Output of a DFT surrogate for materials that may not exist (not first-principles results)

[ML-r²SCAN+rVV10] amorphous Zn70Ga25S5 oxide (remark: a learned potential made the glass): E-modulus = 90 GPa
[ML-r²SCAN+rVV10] Be (0001) coating on TiC (110) (rock salt structure) (remark: this method failed a lab check): interfacial work of separation = 4.07 J m⁻²
[ML-r²SCAN+U+rVV10] Sr2CoHfO6 (Fm-3m): modulus of elasticity in shear = 107 GPa
[ML-r²SCAN+U] In2Mn2O7 (Cc): modulus of elasticity in shear = 92 GPa
[ML-r²SCAN] Fe58Zn19Co13C10 metallic glass (at.%) (remark: a learned potential made the glass; the modulus is about 15% above a fully relaxed glass's): E-modulus = 133 GPa
[ML-r²SCAN and r²SCAN+rVV10] Y2Mg14Se7S10 (P2_1/m): clamped-ion dielectric permittivity ε(∞) = 5.39
[ML-r²SCAN+rVV10 with HSE06 band edges] Na (110) coating on LiCl (001) (rock salt structure): Schottky barrier Φn = 2.30 eV
[ML-r²SCAN] BP2 (P2_1/c), temperature: 300 K: κL (isotopically pure) = 92 W m-1 K-1
[ML-r²SCAN] Zr5Ga4 (P6_3/mcm), Ga–Zr antisite pair, charge: 0: defect formation energy E_form of a closely spaced antisite pair = 1.92 eV
[ML-r²SCAN+D4] antimony selenoiodide (Pnma): modulus of elasticity in shear = 10.2 GPa
[ML-r²SCAN with HSE06 band edges] MgAl4S7 (Pmn2_1), V_Al, in the growth environment that most promotes this defect (remark: further charges may be stable): E_form (EF at midgap) = 1.75 eV
[ML-r²SCAN] Sr2Rh2Si2B (Pmma): predicted VBM–CBM gap = 0.00 eV